# Neural-network predictions for materials that may not exist

Q: What does ML-r²SCAN give for Sm<sub>2</sub>GaSbO<sub>7</sub> (space group Imma)?
A: The electron–LO-phonon coupling constant α<sub>e</sub> is 1.78.

Q: What does ML-r²SCAN+rVV10 and r²SCAN give for ZnGa2Te4 (space group P-42m)?
A: The electron–LO-phonon coupling constant α<sub>e</sub> is 0.256.